Neural-network predictions for known or invented materials (not calculations).

YZrAg (Cmcm) was studied in ML-r2SCAN, where its plasma frequency equals 3.2 eV.